Machine-learning estimates, not calculations

Task: estimate the ML-estimated r2SCAN+rVV10 result for Ni(111) on TiSi(210) (FeB structure) (remark: this method has passed no lab check, and failed one on pairs that react).
Answer: interfacial work of separation 4.01 J/m2

Q: What does ML-estimated r2SCAN+rVV10 give for the Ta6S (100) (C2/c)/Gd3GaO6 (110) (Cmc21) interface (remark: this method failed a lab check: work of separation)?
A: The interfacial work of separation is 2.03 J/m2.

Task: estimate the ML-estimated r2SCAN+rVV10 result for the ZnSe (110) (F-43m)/KO (110) (Cmce) interface.
Answer: interfacial work of separation 0.44 J/m2

Task: estimate the ML-estimated r2SCAN+rVV10 result for the CaCl2 (010) (Pnnm)/InN (11-20) (P63mc) interface.
Answer: interfacial work of separation 0.83 J/m2

Task: estimate the ML-estimated r2SCAN+rVV10 result for the AlP (110) (F-43m)/PbTiO3 (100) (P4mm) interface.
Answer: interfacial work of separation 1.08 J/m2

Task: estimate the ML-estimated r2SCAN+rVV10 result for the AlF3 (11-20) (R-3c)/Ba3MgNb2O9 (11-20) (P-3m1) interface.
Answer: interfacial work of separation 1.95 J/m2

Task: estimate the ML-estimated r2SCAN+rVV10 result for P-6m2 MoP(0001) on I4/mcm Mo2B(001).
Answer: interfacial work of separation 5.67 J/m2

Q: What does ML-estimated r2SCAN+rVV10 give for Fm-3m Pt(110) on Pnma La2TiO5(001) (remark: this method failed a lab check: work of separation)?
A: The interfacial work of separation is 2.03 J/m2.

Task: estimate the ML-estimated r2SCAN+rVV10 result for the C-terminated WC (0001)–Pb (001) interface (remark: this method has passed no lab check, and failed one on pairs that react).
Answer: interfacial work of separation 2.15 J/m2

Q: What does ML-estimated r2SCAN+rVV10 give for Im-3m Fe(110) on Pm-3m LuMg(111)?
A: The interfacial work of separation is 3.06 J/m2.

Q: What does ML-estimated r2SCAN+rVV10 give for the TaSe3 (001) (P21/m)/Cu6Sn5 (100) (C2/c) interface?
A: The interfacial work of separation is 0.86 J/m2.

Q: What does ML-estimated r2SCAN+rVV10 give for the SrPd2 (110) (Fd-3m)/Cu3TaSe4 (110) (P-43m) interface (remark: this method failed a lab check: work of separation)?
A: The interfacial work of separation is 1.77 J/m2.